Machine-learning estimates, not calculations

Compound & Theory & Remark & Work of separation [J/m²] \\
\hline
Fd-3m LaPt2(110) on Pm-3n Nb3Sn(110) & ML-r²SCAN+rVV10 & - & 3.67 \\
Immm V3B4(001)/P-3m1 Sb2Te(0001) junction & ML-r²SCAN+rVV10 & - & 2.24 \\
P4/mmm TiAl(110)/Fdd2 PtF4(010) junction & ML-r²SCAN+rVV10 & this method failed a lab check: work of separation & 5.58 \\
P63/mmc Re(0001)/Pm-3m CsHgF3(100) junction & ML-r²SCAN+rVV10 & this method failed a lab check: work of separation & 2.14 \\
P4/nmm TaMoN(001)/P4/mmm NbRu(111) junction & ML-r²SCAN+rVV10 & - & 2.79 \\
I4/m Nb5Se4(110) on P-3m1 PdTe2(0001) & ML-r²SCAN+rVV10 & - & 0.73 \\
F-43m GaN(110)/Fm-3m CaF2(110) junction & ML-r²SCAN+rVV10 & - & 0.84 \\
P4/mmm FePd(001) on I4/mcm CuAl2(211) & ML-r²SCAN+rVV10 & - & 3.57 \\
F-43m TbNiSb(100)/R-3m RbSmSe2(10-14) junction & ML-r²SCAN+rVV10 & - & 1.23 \\
Pa-3 CuS2(110)/Pm-3m SrTiO3(110) junction & ML-r²SCAN+rVV10 & this method failed a lab check: work of separation & 1 \\
Cmcm ZrSi2(021)/Fm-3m Al(110) junction & ML-r²SCAN+rVV10 & - & 2.08 \\
Pm-3m ScPt3(100)/Fm-3m HfN(100) junction & ML-r²SCAN+rVV10 & - & 3.66 \\
Fd-3m ZrMo2(111)/Fm-3m LiF(100) junction & ML-r²SCAN+rVV10 & this method failed a lab check: work of separation & 0.65 \\
P42/mnm TaO2(110)/I4/mmm NbPd3(101) junction & ML-r²SCAN+rVV10 & - & 2.98 \\
P63/mmc C(0001)/P2/c YTaO4(010) junction & ML-r²SCAN+rVV10 & this method failed a lab check: work of separation & 0.31 \\
Fm-3m Al(110)/Aem2 Bi2TeO5(100) junction & ML-r²SCAN+rVV10 & this method failed a lab check: work of separation & 1.06 \\